Learned estimates of DFT results for real and hypothetical materials (not calculations):

C25H35NO4 [P1] | ML-r2SCAN+rVV10 | hole mass 15.6 m_e
SrMnCl4 [P2/c] | ML-r2SCAN+U+rVV10 | hole mass 6.3 m_e
Mn3V2O6 [C2/c] | ML-DFT-r2SCAN | hole mass 5.4 m_e
Hg4SeS3 [Pmn21] | ML-HSE06 with spin–orbit coupling | hole mass 0.82 m_e
IrSbS [Imm2] | ML-DFT-r2SCAN | hole mass 0.52 m_e
Na4U2Pb3Cl9 [P42/mnm] | ML-r2SCAN+U+rVV10 | hole mass 2.99 m_e
Na3YW2O9 [P-3m1] | ML-DFT-r2SCAN | hole mass 2.44 m_e
BaBiO3 [P-1] | ML-r2SCAN+U | hole mass 1.16 m_e
Rb2TlPaF8 [I-4m2] | ML-DFT-r2SCAN | hole mass 4.2 m_e
Sr2La3Ti2O10 [Pm] | ML-r2SCAN+U | hole mass 3.09 m_e
C10H14Br3NO3S [P21] | ML-r2SCAN+rVV10 | hole mass 9.5 m_e
C16H10CdCl2N10Te2 [P-1] | ML-r2SCAN+rVV10 | hole mass 4.9 m_e